According to ML-DFT-HSE06, amorphous Si0.52Al0.37Ta0.05Mg0.06O1.78 (remark: a learned potential made the glass) has an estimated bandgap with tail states of 5.50 eV.
At the ML-r2SCAN with HSE06 band edges level, O vacancy in BaHBr3O9 (P21/c) (remark: further charges may be stable) shows a (+/0) thermodynamic transition level above the valence band edge of 1.69 eV.
According to ML-DFT-HSE06, Li4In4S7O (P-1) has an estimated VBM–CBM gap of 2.85 eV.
At the ML-DFT-r2SCAN level, MgCrScS4(001) surface (Imma) shows a VBM depth below vacuum of 6.04 eV.